Machine-learning estimates for possibly hypothetical materials (not first-principles results):

We ran ML-DFT-r2SCAN on KSc3Cr2O8 (P-3m1, No. 164) and found that its estimated band gap is 2.02 eV.
We ran ML-DFT-r2SCAN on ScTi2Pt8 (C2/m) and found that its plasma frequency is 2.77 eV.